Output of a DFT surrogate for real and hypothetical materials (not first-principles results):

According to ML-r²SCAN+rVV10, C12H10Br2N2Mg (P-1) has a transverse sound velocity of 1.66 km s⁻¹.

According to ML-DFT (r2SCAN), Fe₂PdMg (P2₁/m, No. 11) has an ε2^inter(3 eV) of 11.6.